Estimates, from a fitted model

Table. ML-estimated energy gap [eV].
Ba5In0.3Si2.7: 0.47
Hg6I7: 2.4
Ga0.76Al1.24HgSe4: 2.3
Ba2Sb2O7: 3.8
Ca2CuGe2S6O: 2.7
In0.99Ga0.01P: 1.4
Mg5In4Te4S7: 2.5
BeBa2WO6: 3.6
Sm2VNiO6: 0.9
KTl6SbSe5: 1.0
Ba2ZrCu2Se5: 1.1
Cs2TiCu2S4: 2.3
ordered Sn0.5Si0.5O2: 4.9
Na2ZrTeO6: 3.6
Cs19Hg7H19Se19N4O4: 1.8
CdCu2I4 (No. 121): 2.8
Cs2SnBr0.5Cl5.5 (No. 225): 4.2
Cu2.06Zn1.02Ge0.3306Nd0.2394Si0.41Se4 (I-4): 1.7
RbLi1.94Ag0.06Sb: 1.3
KAlSnTe4: 1.3
Ag3TaO4: 2.0
RbBa3Ge4AsS14: 2.8
Mo0.2W0.8S2: 2.1
NdMo5.6V0.4S8: 0.52